Estimated by a model fitted to DFT

Calculations on the CoSi₂(111)/Ni₃Sn₄(100) interface with ML-r²SCAN+rVV10 yield a work of separation per unit area of 2.75 J/m2.
With ML-r²SCAN+rVV10, we obtain for P6/mmm NbAu2(10-10) on I4/mmm BaO2(001) (remark: this method failed a lab check: work of separation) a work of separation per unit area of 4.64 J/m2.
With ML-r²SCAN+rVV10, we obtain for I4/mcm Mo5Si3(100) on Fm-3m InTe(100) a work of separation per unit area of 2.09 J/m2.
Calculations on the CaF₂(110)/Ga₂Se₃(010) interface with ML-r²SCAN+rVV10 yield a work of separation per unit area of 0.8 J/m2.